formula & case & theory & impurity solution energy relative to its pure element [eV] \\
\hline
bcc niobium & dilute Sn impurity & ML-r²SCAN & -0.80 \\